Pb4Ga6O12(O2) [No. 36], (201)-oriented surface
functional: ML-r²SCAN
surface energy σ: 0.67 J/m2

Sc3Mo2Fe8Zn2 [No. 82], (121)-oriented surface
functional: ML-r²SCAN
surface energy σ: 2.13 J/m2

RbMnMo2O8 [No. 12], (001)-oriented surface
functional: ML-r²SCAN+U
surface energy σ: 0.24 J/m2

MnFe3S4 [No. 111], (100)-oriented surface
functional: ML-r²SCAN
surface energy σ: 0.48 J/m2

Cs2BeTiS4 [C2/m], (001) surface
functional: ML-r²SCAN
surface energy σ: 0.14 J/m2

Cs2Mg6S7 [P-421m], (100) surface
functional: ML-r²SCAN+rVV10
surface energy σ: 0.64 J/m2

CsEuZr6Te15S2 [No. 1], (100)-oriented surface
functional: ML-r²SCAN+rVV10
surface energy σ: 0.20 J/m2

Cu6ReAu [No. 200], (100)-oriented surface
functional: ML-r²SCAN
surface energy σ: 1.72 J/m2